Estimated by a model fitted to DFT

Formula	Functional	Remark	Work of separation [J/m²]
YSi2(001) [I4_1/amd]/Ir3Si(001) [I4/mcm] interface	surrogate r²SCAN+rVV10	-	4.68
Cmce CoGe2(201) on Pnma CsPbBr3(010)	surrogate r²SCAN+rVV10	this method failed a lab check: work of separation	0.5
CsGeI3(11-20) [R3m]/TiPtSn(110) [F-43m] interface	surrogate r²SCAN+rVV10	-	1.21
Hf(0001) [P6_3/mmc]/CoF2(101) [P4_2/mnm] interface	surrogate r²SCAN+rVV10	this method failed a lab check: work of separation	3.09
Y2BiO2(101) [I4/mmm]/HfH2(101) [I4/mmm] interface	surrogate r²SCAN+rVV10	-	1.33
Pmn21 Cu2ZnSiS4(010) on R-3m CaCN2(11-20)	surrogate r²SCAN+rVV10	-	0.5
Nb2AlC(0001) [P6_3/mmc]/Cu2GeTe3(101) [Imm2] interface	surrogate r²SCAN+rVV10	-	3.06
TiTe2(0001) [P-3m1]/Cs2TeCl6(111) [Fm-3m] interface	surrogate r²SCAN+rVV10	this method failed a lab check: work of separation	0.22
Pnma LaLuO3(100) on Fm-3m Na2S(110)	surrogate r²SCAN+rVV10	-	0.89
BaNbO3(100) [Pm-3m]/ZnSe(100) [F-43m] interface	surrogate r²SCAN+rVV10	this method failed a lab check: work of separation	1.34
Ac(110) [Fm-3m]/BaNb4O6(001) [P4/mmm] interface	surrogate r²SCAN+rVV10	-	2.26
SiSe2(010) [Ibam]/LaSeF(10-10) [P6_3/mmc] interface	surrogate r²SCAN+rVV10	-	0.31